Machine-learning estimates, not calculations

| Compound | Theory | Remark | Work of separation [J/m²] |
|---|---|---|---|
| cubic MgAu(110)/tetragonal CoPt(101) interface | ML-r²SCAN+rVV10 | - | 3.1 |
| hexagonal Co(10-10)/rhombohedral Y2C(0001) interface | ML-r²SCAN+rVV10 | - | 3.3 |
| tetragonal TiAl3(101)/hexagonal Zr(0001) interface | ML-r²SCAN+rVV10 | - | 3.3 |
| hexagonal Re(0001)/orthorhombic Co2Si(100) interface | ML-r²SCAN+rVV10 | - | 5.1 |
| orthorhombic SrCaSi(001)/trigonal ZrS2(0001) interface | ML-r²SCAN+rVV10 | - | 1.2 |
| Fm-3m Co2MnAl(100) on Pa-3 PtP2(100) | ML-r²SCAN+rVV10 | this method failed a lab check: work of separation | 3.5 |
| orthorhombic Cu2GeTe3(101)/tetragonal TiGa3(112) interface | ML-r²SCAN+rVV10 | - | 1.4 |
| cubic VN(100)/orthorhombic YCuS2(100) interface | ML-r²SCAN+rVV10 | this method failed a lab check: work of separation | 0.5 |
| L10 MnPt(001)/hexagonal Ti2AlC(0001) interface | ML-r²SCAN+rVV10 | - | 4 |
| Fd-3m YPt2(110) on Fd-3m HfMo2(100) | ML-r²SCAN+rVV10 | - | 4.4 |
| cubic Ar(100)/tetragonal Cs2HgO2(110) interface | ML-r²SCAN+rVV10 | - | 0.1 |
| cubic KBr(100)/orthorhombic ScAlN2(010) [wurtzite (10-10)] interface | ML-r²SCAN+rVV10 | - | 0.6 |
| Fm-3m Co2MnSi(110) on I4/mmm WSi2(110) | ML-r²SCAN+rVV10 | - | 4.1 |
| α-Ga(111)/C40 NbGe2(10-10) interface | ML-r²SCAN+rVV10 | - | 2.3 |
| trigonal HfTe2(0001)/fcc Ni(100) interface | ML-r²SCAN+rVV10 | - | 1.5 |
| tetragonal Zr3Te(110)/fluorite-type HgF2(100) interface | ML-r²SCAN+rVV10 | this method failed a lab check: work of separation | 6.1 |
| NiAs-type RhTe(10-10)/cubic InP(100) interface | ML-r²SCAN+rVV10 | this method failed a lab check: work of separation | 1.7 |
| hexagonal PtSn(10-11)/trigonal SrZn2P2(10-11) interface | ML-r²SCAN+rVV10 | this method failed a lab check: work of separation | 1.6 |
| Fe(110)/polar orthorhombic hafnia-type HfO2(210) | ML-r²SCAN+rVV10 | this method failed a lab check: a work of adhesion's change between two substrates | 1.6 |
| Fm-3m Cs2GeF6(111) on R-3m GeSb2Te4(0001) | ML-r²SCAN+rVV10 | - | 0.2 |
| hexagonal Ti5Si3(10-11)/thortveitite-type In2Si2O7(010) interface | ML-r²SCAN+rVV10 | this method failed a lab check: work of separation | 3.5 |
| Pm-3m PrB6(111) on P63/mmc K3P(10-10) | ML-r²SCAN+rVV10 | this method failed a lab check: work of separation | 0.7 |
| orthorhombic Rb2Se3(110)/rhombohedral NaLuS2(10-14) interface | ML-r²SCAN+rVV10 | - | 0.4 |
| monoclinic Ni3Sn4(001)/cubic SrPd2(100) interface | ML-r²SCAN+rVV10 | - | 2.5 |